ML estimates for materials that may not exist (not first-principles results)

a Mg3PbCs4I12(01-12) slab (R-3m, no. 166) was studied in ML-r2SCAN, where its surface energy equals 0.1 J/m².
The (110) surface of LaMgCuZn (F-43m) was studied in ML-r2SCAN, where its surface energy equals 0.9 J/m².
an Au4Pt5Sc(010) slab (Cmmm, no. 65) was studied in ML-r2SCAN, where its surface energy equals 1.0 J/m².
a Mn7CaS12(321) slab (Im-3, no. 204) was studied in ML-r2SCAN, where its surface energy equals 0.6 J/m².